Machine-learning estimates, not calculations

ZrRu(111) covered by HoS(100) | estimated r2SCAN+rVV10 | work per unit area to separate the interface into two free surfaces: 2.55 J/m^2
Te(10-10) covered by BaZnO2(10-10) | estimated r2SCAN+rVV10 | work per unit area to separate the interface into two free surfaces: 0.67 J/m^2
KrF2(112) covered by ThS2(100) | estimated r2SCAN+rVV10 | work per unit area to separate the interface into two free surfaces: 1.84 J/m^2
NaHoS2(0001) covered by hexagonal Co(10-11) | estimated r2SCAN+rVV10 (remark: this method failed a lab check: work of separation) | work per unit area to separate the interface into two free surfaces: 0.44 J/m^2
tetragonal MoO2(001) covered by V6Si5(010) | estimated r2SCAN+rVV10 | work per unit area to separate the interface into two free surfaces: 2.87 J/m^2
Ge(110) covered by AlInAs2(001) [zincblende (100)] | estimated r2SCAN+rVV10 | work per unit area to separate the interface into two free surfaces: 1.38 J/m^2
RbLuO2(0001) covered by AgCoO2(0001) | estimated r2SCAN+rVV10 | work per unit area to separate the interface into two free surfaces: 0.67 J/m^2
AlSb(110) covered by CoGa(110) | estimated r2SCAN+rVV10 (remark: this method failed a lab check: work of separation) | work per unit area to separate the interface into two free surfaces: 1.55 J/m^2
Mo3B2(100) covered by RuAl(110) | estimated r2SCAN+rVV10 | work per unit area to separate the interface into two free surfaces: 4.72 J/m^2
RhSi(110) covered by HfC(100) | estimated r2SCAN+rVV10 | work per unit area to separate the interface into two free surfaces: 2.74 J/m^2
I4/mmm Mn2Au(001) on P63/mmc Be(10-10) | estimated r2SCAN+rVV10 | work per unit area to separate the interface into two free surfaces: 3.51 J/m^2
Ta5B6(010) covered by CoSi(100) | estimated r2SCAN+rVV10 | work per unit area to separate the interface into two free surfaces: 4.09 J/m^2
R-3m NaErS2(10-14) on P-4m2 Si3Ge(110) [diamond structure (100)] | estimated r2SCAN+rVV10 | work per unit area to separate the interface into two free surfaces: 0.93 J/m^2
PdHg(101) covered by PrB6(111) | estimated r2SCAN+rVV10 | work per unit area to separate the interface into two free surfaces: 1.82 J/m^2
ferroelectric orthorhombic ZrO2(110) covered by HoHg(110) | estimated r2SCAN+rVV10 (remark: this method failed a lab check: work of separation) | work per unit area to separate the interface into two free surfaces: 2.56 J/m^2
film of Ir(111) on BaO-terminated BaTiO3(001) | estimated r2SCAN+rVV10 (remark: this method failed a lab check: a work of adhesion's change between two substrates) | reversible work per unit area to separate the interface into two free surfaces: 0.96 J/m^2
F-43m YNiSb(110) on P-4m2 HgCdTe2(100) [zincblende (110)] | estimated r2SCAN+rVV10 | work per unit area to separate the interface into two free surfaces: 1.71 J/m^2
Pm-3m Ba3SnO(111) on Pm-3n Nb3Te(111) | estimated r2SCAN+rVV10 | work per unit area to separate the interface into two free surfaces: 2.23 J/m^2
CdF2(111) covered by HfRu(100) | estimated r2SCAN+rVV10 (remark: this method failed a lab check: work of separation) | work per unit area to separate the interface into two free surfaces: 3.04 J/m^2
Nb2B3(111) covered by Ta(100) | estimated r2SCAN+rVV10 | work per unit area to separate the interface into two free surfaces: 4.44 J/m^2
YIr2(111) covered by Ta(110) | estimated r2SCAN+rVV10 | work per unit area to separate the interface into two free surfaces: 4.2 J/m^2
K(110) covered by AuSn(0001) | estimated r2SCAN+rVV10 | work per unit area to separate the interface into two free surfaces: 1.16 J/m^2
ferroelectric orthorhombic HfO2(100) covered by CaZnF4(001) | estimated r2SCAN+rVV10 | work per unit area to separate the interface into two free surfaces: 2.35 J/m^2
P-3m1 Ti2O(01-11) on Fm-3m Cu(111) | estimated r2SCAN+rVV10 | work per unit area to separate the interface into two free surfaces: 3.14 J/m^2
Ba3P4(010) covered by MoB2(01-12) | estimated r2SCAN+rVV10 (remark: this method failed a lab check: work of separation) | work per unit area to separate the interface into two free surfaces: 2.15 J/m^2
CsPbF3(110) covered by BaTe(100) | estimated r2SCAN+rVV10 | work per unit area to separate the interface into two free surfaces: 0.42 J/m^2
GaSb(110) covered by LaPb3(110) | estimated r2SCAN+rVV10 (remark: this method failed a lab check: work of separation) | work per unit area to separate the interface into two free surfaces: 0.99 J/m^2
Cu2HgSiSe4(010) covered by Pt(100) | estimated r2SCAN+rVV10 (remark: this method failed a lab check: work of separation) | work per unit area to separate the interface into two free surfaces: 1.96 J/m^2
Sc2Se3(001) covered by TaIr3(100) | estimated r2SCAN+rVV10 (remark: this method failed a lab check: work of separation) | work per unit area to separate the interface into two free surfaces: 2 J/m^2
TaAs(101) covered by TiW(111) [bcc (111)] | estimated r2SCAN+rVV10 | work per unit area to separate the interface into two free surfaces: 3.76 J/m^2
Pm-3m CoAl(110) on Pm-3m LuPd(111) | estimated r2SCAN+rVV10 | work per unit area to separate the interface into two free surfaces: 3.25 J/m^2
TaRu(110) covered by Cu3Au(111) | estimated r2SCAN+rVV10 | work per unit area to separate the interface into two free surfaces: 3.8 J/m^2